Estimated by a model fitted to DFT

estimated r²SCAN+rVV10 run on Ag2F(10-10) (P-3m1)/HfN(100) (Fm-3m) stack finished: work of separation = 2.7 J/m²
estimated r²SCAN+rVV10 run on SrCaSi(001) (Pnma)/SrSi6N8(010) (Imm2) stack finished: work of separation = 1.8 J/m²
estimated r²SCAN+rVV10 run on CuAl(10-1) (C2/m)/TmTl(110) (Pm-3m) stack finished: work of separation = 2.3 J/m²
estimated r²SCAN+rVV10 run on MgAu(100) (Pm-3m)/PdGe(111) (Pnma) stack finished: work of separation = 2.4 J/m²
estimated r²SCAN+rVV10 run on P63/mmc NiSb(10-11) on Fm-3m NiSi2(111) finished: work of separation = 2.3 J/m²
estimated r²SCAN+rVV10 run on MoSi2(001) (I4/mmm)/In2Ge2O7(110) (C2/m) stack (remark: this method failed a lab check: work of separation) finished: work of separation = 2.2 J/m²
estimated r²SCAN+rVV10 run on Fm-3m Al(100) on R-3m Sr2NBr(10-14) (remark: this method failed a lab check: work of separation) finished: work of separation = 1 J/m²
estimated r²SCAN+rVV10 run on GaAs(111)B (F-43m)/Ag2BaSnS4(010) (I222) stack finished: work of separation = 0.6 J/m²